Machine-learning estimates, not calculations

Crystal  Theory  Remark  Work of separation [J/m²]
Fm-3m VH2(111) on P21/c SrBiO3(011)  ML-r2SCAN+rVV10  this method failed a lab check: work of separation  1.9
C15 YPt2 (100) on a trigonal Sc2C (10-10) substrate  ML-r2SCAN+rVV10  -  3.4
cubic ZrRh3 (100) on an antiperovskite Ti3InN (100) substrate  ML-r2SCAN+rVV10  -  4.5
hexagonal Zn (0001) on a cubic Mo3Si (111) substrate  ML-r2SCAN+rVV10  -  3.3
B2 HoRh (111) on a cubic NdSe (100) substrate  ML-r2SCAN+rVV10  -  2.1
tetragonal MoSi2 (001) on a cubic CoSi (111) substrate  ML-r2SCAN+rVV10  -  4.3
P6/mmm MgB2(0001) on R-3m RbSmS2(0001)  ML-r2SCAN+rVV10  this method failed a lab check: work of separation  0.5
tetragonal V3B2 (110) on a tetragonal Sn (100) substrate  ML-r2SCAN+rVV10  -  3.2
tetragonal Ca2ZnN2 (001) on a tetragonal AlInP2 (001) [zincblende (100)] substrate  ML-r2SCAN+rVV10  -  1
cubic VH2 (111) on a tetragonal NbAs (101) substrate  ML-r2SCAN+rVV10  -  2.3
I41md TaP(101) on Pnma SrZnO2(001)  ML-r2SCAN+rVV10  this method failed a lab check: work of separation  2.6
Pm-3m ZrRh3(110) on Cmcm ScGe(010)  ML-r2SCAN+rVV10  -  4.2